Estimated by a model fitted to DFT

ML-predicted r2SCAN+rVV10 predicts that a film of Ti₂AlN (0001) on Ti₃Ge (101) has a work of separation of 4.06 J/m².